KVPO4 [Cmcm] / ML-r2SCAN+U (remark: without LO-TO splitting) / maximum zone-center phonon frequency (no LO-TO splitting): 1122 cm^-1
IrO2(110)/single-layer SnSe / ML-r2SCAN+rVV10 / unrelaxed work of separation W_sep: 2.49 J/m^2
Fm-3m Rh(100) on P-3m1 PdTe2(0001) / ML-r2SCAN+rVV10 (remark: this method failed a lab check) / work per unit area to separate the interface into two free surfaces: 2.81 J/m^2
Sb2S3 [P-1], F on S's site / ML-r2SCAN+rVV10 with HSE06 band edges (remark: further charges may be stable) / transition level ε(+/0) measured from the VBM: 1.39 eV
barium bismuth titanate [Cc] / ML-r2SCAN / m_e*: 1.44 m_0
IrCuSn4 [I41/amd], (112) surface / ML-r2SCAN+rVV10 / γ_surf: 0.85 J/m^2
glassy Ge0.35Te0.25S0.4 / ML-r2SCAN+rVV10 (remark: a learned potential made the glass) / formation energy E_f: -0.14 eV/atom
Ra2InAlS5 [Cmc21] / ML-r2SCAN / m_e*: 0.40 m_0
glassy SiBOxNy (Si:B = 60:40, O:N = 60:40) / ML-r2SCAN+rVV10 (remark: a learned potential made the glass) / formation energy E_f: -1.99 eV/atom
InGaAs2 [P-4m2], (100) surface / an ML model of the study of adsorption in HSE06 (starting from r2SCAN's structures) / energy of sulfur adsorption with the Heyd–Scuseria–Ernzerhof (HSE06) functional: 0.10 eV
Mg3HgS4 [Pmn21], lithium substitutional on mercury (Li_Hg) / ML-r2SCAN with HSE06 band edges (remark: further charges may be stable) / transition level ε(0/−) measured from the VBM: 0.89 eV
orthorhombic Nb2B3(010)/rhombohedral RbYS2(11-20) / ML-r2SCAN+rVV10 (remark: this method failed a lab check) / work per unit area to separate the interface into two free surfaces: 1.33 J/m^2
MgCdInHg2BiSe6 [P21/c], (110) surface plane / ML-r2SCAN+rVV10 / γ_surf: 0.39 J/m^2
Ba2Ag2NP [Cm] / ML-HSE06 / predicted E_g: 0.84 eV
AgBSe2 [I-42d], silver diffusing interstitially, ion charge: 1, path: the easiest / ML-HSE06 on a learned potential's paths / diffusion energy barrier: 0.01 eV
Be2AsOF5 [P212121], (100) surface / ML-r2SCAN+rVV10 / ionization potential (IP): 8.10 eV